Predictions of a model fitted to DFT:

Zn2Si5O12 (space group P2_1, no. 4), antisite Zn on the Si sublattice (Zn_Si)
functional: ML-r2SCAN with HSE06 band edges
remark: further charges may be stable
(0/-) acceptor level above the valence band: 1.99 eV

Gd2WO6 (space group P321), neutral O vacancy, O-rich
functional: ML-r²SCAN
defect formation enthalpy ΔH_f: 5.71 eV

a-Y26.8Al13.2O60
functional: ML-r2SCAN+rVV10
remark: a learned potential made the glass
volumetric mass density: 4.59 g/cm³

fcc Cu(110) grown on tetragonal Sm2O2Te(103)
functional: ML-r2SCAN+rVV10
remark: this method failed a lab check
work of separation: 1.38 J/m²

Sc4GeS2(131) (space group Cmcm, no. 63)
functional: ML-r2SCAN+rVV10
surface energy per unit area: 1.27 J/m²

H4As2SO2 (space group Fdd2)
functional: ML-r2SCAN+rVV10
effective mass of electrons: 0.97 m0

Ba0.6Zr0.4O1.4 on top of Si
functional: ML-r2SCAN with hybrid band edges
remark: a learned potential made the glass; this method failed a lab check
electron tunneling barrier: 1.34 eV

GaSe monolayer/AuIn2(111) interface
functional: ML-r2SCAN+rVV10
rigid work of separation: 0.30 J/m²

Mg14CdCoO16 (space group P4/mmm)
functional: ML-r2SCAN+U
remark: without LO-TO splitting
maximum zone-center phonon frequency (no LO-TO splitting): 635 cm^-1

Al0.1875In0.8125P/Al0.75In0.25As, (001) orientation, at the in-plane lattice constant of In0.5625Al0.4375As
functional: ML-HSE06 + spin-orbit coupling
remark: this method failed a lab check
valence band offset of In0.8125Al0.1875P with respect to In0.25Al0.75As: -0.17 eV

Ti3Te2O12 (space group R-3, no. 148)
functional: ML-r²SCAN
shear modulus: 69 GPa

Ba2Sb15O32 (space group R-3, no. 148)
functional: ML-r²SCAN
estimated bandgap energy: 0.00 eV